Estimates, from a fitted model

ML-estimated optical dielectric constant:
AgNa2SbSe4: 6.9
tungsten(III) iodide: 6.6
GdZrF7: 2.19
chalcopyrite MgSnP2: 7.9
CeFe4S12: 14.2
Se0.8S0.2F4: 2.28
YNbSO7: 3.43
Cs5HgCl7: 2.58